Formula, Symmetry, Case, Theory, Work function φ [eV]
GaCrSe2, R-3m, (0001) surface, ML-r²SCAN, 4.1